Machine-learning estimates for possibly hypothetical materials.

Compound  Symmetry  Case  Functional  Result
Ta₀.₄₉Al₀.₂₂Si₀.₁₈Sr₀.₁₁Ox glass  -  -  an ML model of a learned potential  density 5.27 g/cm³
CoAu₃Ni₂  Cmc2₁  (131) facet  an ML model of the study of adsorption in HSE06 (starting from r²SCAN's structures)  adsorption energy of CO by HSE06 -1.57 eV
La₈In₂Cu  Pbca  -  ML-DFT-r2SCAN  estimated band gap 0.00 eV
cubic MgS(100)/rock-salt NaI(110) interface  -  -  ML-r²SCAN+rVV10 with HSE06 band edges  valence offset (film less substrate) 0.30 eV